| Crystal | Space group | System | Functional | Remark | Result |
|---|---|---|---|---|---|
| SrBaCoH4 | P213 | - | ML-r2SCAN | - | static εr 16 |
| bilayer PbF4 | - | - | ML-r2SCAN+rVV10 | this method failed a lab check | interfacial work of separation 0.44 J/m^2 |
| AlCuN3(11-20) surface | P63cm | - | ML-r2SCAN+U | - | surface energy γ 0.8 J/m^2 |
| TiCe4O10 | P42/mnm | temperature: 300 | ML-r2SCAN | - | average lattice thermal conductivity κL at 300 K without isotope scattering (Boltzmann transport equation, r2SCAN) 5 W/(m K) |
| silicon aluminum oxynitride glass (Al/(Si+Al) = 0.35, N/(N+O) = 0.4) | - | - | ML-r2SCAN | a learned potential made the glass | formation energy per atom -2.2 eV/atom |
| PbSi2Se6 | C2/c | - | ML-r2SCAN+rVV10 | - | effective mass of electrons 0.6 m₀ |
| Y2Mo2C3 | C2/m | neutral carbon vacancy, in the carbon-rich limit | ML-r2SCAN | - | formation enthalpy 1.6 eV |
| Al2In2GaAsS9 | Pm | (10-1) surface, from the bulk band edges | ML-HSE06 | - | ionization energy 6.7 eV |
| Sb6P9I2Cl3O20 | C2/m | - | ML-HSE06 | - | high-frequency dielectric constant ε∞ 3.5 |
| In(101) on GeO2(110) (rutile structure) | - | - | ML-r2SCAN+rVV10 with HSE06 band edges | - | n-type barrier height 0.4 eV |
| Fr2RbEuF6 | Fm-3m | - | ML-r2SCAN | - | high-frequency dielectric constant ε∞ 2.3 |
| ordered K0.5Na0.5F | R-3m | - | ML-HSE06 | - | high-frequency dielectric constant ε∞ 1.9 |
| Ca3Ga2P4 | C2/c | silicon at the gallium position | ML-r2SCAN with HSE06 band edges | further charges may be stable | (+1/0) charge transition level above the VBM 1.6 eV |
| LaPdPtIn | P-3m1 | - | ML-r2SCAN | - | formation energy from the elements -0.9 eV/atom |
| SrHf0.5Ti0.5O3/SrGeO3 heterojunction, (001) orientation, at the in-plane lattice constant of Sr0.5Pb0.5TiO3 | - | - | an ML model of a dielectric-dependent hybrid with spin–orbit coupling | this method failed a lab check | conduction band offset Ec(SrGeO3) − Ec(SrHf0.5Ti0.5O3) -2.3 eV |
| yttrium aluminum oxynitride glass (Al/(Y+Al) = 0.4, N/(N+O) = 0.9) | - | - | ML-r2SCAN+rVV10 | a learned potential made the glass | density (d) 4.4 g cm⁻³ |